formula, space group, functional, remark, estimated band gap with spin-orbit coupling [eV]
Bi3Zn2Ta3Sr7O21, "P-1, #2", ML-r2SCAN, -, 2.49
Sc3Ag3HfTe8, R-3m, ML-HSE06, -, 0.55
Sn3Ni2Fe10ZnHf, "C2, #5", ML-r2SCAN, -, 0.00
W2Rh6Pt6Sn5Al5, "P-3m1, #164", ML-r2SCAN, -, 0.00
V2La24O41, "P222, #16", ML-PBEsol, -, 1.98
La3SiPt12, "P1, #1", ML-r2SCAN, -, 0.00
U3Ca4Sr2O15, "Ima2, #46", ML-r2SCAN, -, 1.82
Be4TaN4, P63/mmc, ML-r2SCAN, -, 0.01
Au6Mg5Ca, "P2/m, #10", ML-r2SCAN, -, 0.00
Sb2S5, "Fdd2, #43", ML-HSE06, -, 2.47
Sn2PoSe6, C2/m, ML-HSE06, -, 0.79
Zn2Ga2La, "Cmcm, #63", ML-r2SCAN, -, 0.00
Mg6Au2Zn, Immm, ML-r2SCAN, -, 0.00
PtCrSe4, "P2/m, #10", ML-r²SCAN+rVV10, -, 0.00
C2H2KN5Se2, "P2_1/c, #14", ML-HSE06, -, 3.08
UAu3Ni2, P63/mmc, ML-r2SCAN, -, 0.00
Y2Pd4Sb3As, P-4m2, ML-HSE06, -, 0.00
K3(NH3)4Cl3, I-43d, ML-HSE06, -, 6.20
ZnLi2O4, "I4_1/a, #88", ML-GW (G0W0@r²SCAN), -, 5.12
Au3RhY2Ge4, "P-4m2, #115", ML-r2SCAN, -, 0.00
Bi7In3SrK6, "Imm2, #44", ML-r²SCAN+rVV10, -, 0.06
TlAgI4O12, "C2, #5", ML-r2SCAN, -, 1.87
RuAl2H6, "Fm-3m, #225", ML-GW (G0W0@r²SCAN), -, 3.33
Mn2Tl2BaO, "P4/mmm, #123", ML-HSE06, -, 0.03
KRb4F5, C2/m, ML-HSE06, -, 7.76
AuCo4Ca2P3, "P-4m2, #115", ML-r2SCAN, -, 0.00
TiIr6Al5, P4mm, ML-r2SCAN, -, 0.00
Sc5AsTe4, Pm-3, ML-r²SCAN+rVV10, -, 0.00
SrTi3Bi4, Fmmm, ML-r2SCAN, -, 0.00
RbSiHfS3, "Pnma, #62", ML-HSE06, -, 0.78
MgBiBa2O6, "Fm-3m, #225", ML-r2SCAN, -, 0.00
Er4Ge9Rh24, "P-1, #2", ML-r2SCAN, 4f levels left out, 0.00